Machine-learning estimates, not calculations

At the surrogate r²SCAN+rVV10 level, a hexagonal Mg (10-11)/cubic Xe (110) stack (remark: this method failed a lab check: work of separation) shows a work of separation W_sep of 0.14 J/m². At the surrogate r²SCAN+rVV10 level, a face-centered cubic Pt (100)/kesterite-type Cu2ZnSnS4 (001) stack (remark: this method failed a lab check: work of separation) shows a work of separation W_sep of 2.24 J/m². At the surrogate r²SCAN+rVV10 level, Imm2 Cu2GeTe3(010) on Im-3m Ta(100) shows a work of separation W_sep of 2.99 J/m². At the surrogate r²SCAN+rVV10 level, an orthorhombic Ni3B (001)/body-centered cubic Nb (100) stack shows a work of separation W_sep of 5.33 J/m². According to surrogate r²SCAN+rVV10, P-3m1 Ti2O(0001) on Pm-3n Nb3Sn(100) has a work of separation W_sep of 3.95 J/m². According to surrogate r²SCAN+rVV10, a cubic InP (110)/cubic Sc4C3 (110) stack has a work of separation W_sep of 2.42 J/m². According to surrogate r²SCAN+rVV10, a tetragonal MoO2 (100)/orthorhombic MgSiN2 (100) stack (remark: this method failed a lab check: work of separation) has a work of separation W_sep of 2.19 J/m². According to surrogate r²SCAN+rVV10, an α-Ta (110)/orthorhombic YGe3 (010) stack has a work of separation W_sep of 4.86 J/m². At the surrogate r²SCAN+rVV10 level, a monoclinic TaSe3 (001)/cubic TiIr3 (111) stack shows a work of separation W_sep of 2.22 J/m². At the surrogate r²SCAN+rVV10 level, a hexagonal FeSn (20-21)/cubic LiBr (110) stack (remark: this method failed a lab check: work of separation) shows a work of separation W_sep of 0.37 J/m². According to surrogate r²SCAN+rVV10, a layered hexagonal MgMoN2 (10-12)/tetragonal BaTe3 (001) stack has a work of separation W_sep of 0.98 J/m². According to surrogate r²SCAN+rVV10, a cubic Si (100)/rhombohedral SbI3 (0001) stack has a work of separation W_sep of 0.7 J/m².